amorphous Se₇₂Ga₂₈; ML-DFT-HSE06 (remark: a learned potential made the glass); predicted band gap excluding tail states 1.96 eV
amorphous Ge44Ga9Se47; ML-r2SCAN+D3 (remark: a learned potential made the glass); predicted band gap excluding tail states 1.46 eV